Predictions of a model fitted to DFT for real and hypothetical materials (not first-principles results).

ML-DFT-LDA gives Cu5Se8 [C2/m] a bulk modulus of 68 GPa.
ML-r2SCAN meta-GGA predicts that SrPd3Ga2 [P63/mmc] has a bulk modulus of 89 GPa.
ML-r2SCAN+U gives SrMnBiF [P4/nmm] a bulk modulus of 45.1 GPa.
ML-r2SCAN+U predicts that Sr3Ga2O6 [P-62c] has a bulk modulus of 94 GPa.
ML-r2SCAN meta-GGA predicts that PdAu2Al6 [Immm] has a bulk modulus of 117 GPa.
ML-r2SCAN meta-GGA gives YPdCoP2 [I-4m2] a bulk modulus of 146 GPa.
ML-r2SCAN+rVV10 predicts that La3GaFeAg5Sn4 [P-3m1] has a bulk modulus of 78 GPa.
ML-r2SCAN meta-GGA gives Ba4PdAs3 [Pmm2] a bulk modulus of 36.5 GPa.
ML-r2SCAN+rVV10 gives CeSn2O6 [C2/c] a bulk modulus of 152 GPa.
ML-r2SCAN meta-GGA gives AlCo4Te6Pt9 [P4mm] a bulk modulus of 95 GPa.
ML-r2SCAN meta-GGA gives Li6O2Po [Fd-3m] a bulk modulus of 47.0 GPa.
ML-r2SCAN meta-GGA gives RbCu2H3P2O8F2 [C2/m] a bulk modulus of 46.9 GPa.
ML-r2SCAN meta-GGA gives TiGe [Cmcm] a bulk modulus of 132 GPa.
ML-r2SCAN meta-GGA gives Zr2V2C3 [Pm] a bulk modulus of 210 GPa.
ML-r2SCAN meta-GGA predicts that TaNbS3O14 [R3m] has a bulk modulus of 59 GPa.
ML-r2SCAN meta-GGA predicts that MgHfCuAl3 [P-3m1] has a bulk modulus of 105 GPa.